Estimated by a model fitted to DFT

## hafnium oxide (HfO2) (Pca2_1, no. 29), Lu_Hf–Mg_Hf pair
ML-predicted HSE06 results
remark: shallow levels aren't counted
E(0/-) - E_VBM: 1.01 eV